Properties predicted by machine learning for known or invented materials (not calculations):

| Crystal | Space group | Theory | Abbe number |
|---|---|---|---|
| FeH₁₀O₁₆P₄ | P-1, No. 2 | ML-r2SCAN+U+rVV10 shifted to the HSE06 gap | 72 |
| RaZnSO4 | P3 | ML-r2SCAN shifted to the HSE06 gap | 46.8 |
| O₆SrTeZr | P-31c, No. 163 | ML-r2SCAN+U shifted to the HSE06 gap | 41.7 |
| C₉K₇NO₂ | P2₁, No. 4 | ML-r2SCAN+rVV10 shifted to the HSE06 gap | 14.8 |
| wakefieldite (yttrium orthovanadate) | - | ML-r2SCAN shifted to the HSE06 gap | 27.9 |
| Cd₃Cl₁₂CsK₃Rb₂ | P2₁/m, No. 11 | ML-r2SCAN+rVV10 shifted to the HSE06 gap | 40.4 |
| Rb3BiBr6 | P21/c | ML-r2SCAN+rVV10 shifted to the HSE06 gap | 18.1 |
| Cr₂CsGaO₈ | P-3m1, No. 164 | ML-r2SCAN shifted to the HSE06 gap | 16.0 |
| MnO₄Ru | Pmn2₁, No. 31 | ML-r2SCAN+U shifted to the HSE06 gap | 6.6 |
| Ac₂O₄SeTeY₂ | I4mm, No. 107 | ML-r2SCAN shifted to the HSE06 gap | 13.4 |
| yttrium oxytungstate | P321, No. 150 | ML-r2SCAN shifted to the HSE06 gap | 28.6 |
| Li3Mg2ScBe4Se9 | R-3 | ML-r2SCAN shifted to the HSE06 gap | 13.2 |
| Na2CeTeO6 | P-31c | ML-r2SCAN shifted to the HSE06 gap | 22.6 |
| CaFe₂O₁₂Sb₂Zn₃ | Pn-3, No. 201 | ML-r2SCAN+U shifted to the HSE06 gap | 21.7 |
| C16H16N2O2Sn | P21/c | ML-r2SCAN+rVV10 shifted to the HSE06 gap | 11.8 |
| F₁₃Na₅Zr₂ | C2/m, No. 12 | ML-r2SCAN shifted to the HSE06 gap | 85 |
| CaGa₃O₁₃P₃ | P2₁/m, No. 11 | ML-r2SCAN+U shifted to the HSE06 gap | 71 |
| C5H6NiO4 | P2/c | ML-r2SCAN+rVV10 shifted to the HSE06 gap | 53.7 |
| Ga₄O₈Sn | C2/m, No. 12 | ML-r2SCAN+U shifted to the HSE06 gap | 40.9 |
| CsO₃RbSe | P-3m1, No. 164 | ML-r2SCAN shifted to the HSE06 gap | 42.7 |
| CdNb₄O₁₁ | P-1, No. 2 | ML-r2SCAN shifted to the HSE06 gap | 22.3 |
| ILuS | Pmmn, No. 59 | ML-r2SCAN+rVV10 shifted to the HSE06 gap | 16.7 |
| CsCaAlF6 | Imma | ML-r2SCAN shifted to the HSE06 gap | 109 |
| CaGa₂O₇Sb₂ | R32, No. 155 | ML-r2SCAN shifted to the HSE06 gap | 24.3 |